{"compound": "TiPt8 on ZnO(10-10)", "method": "ML-r²SCAN with HSE06 band edges", "remark": "this method failed a lab check", "Schottky barrier Φ_n [eV]": -0.03}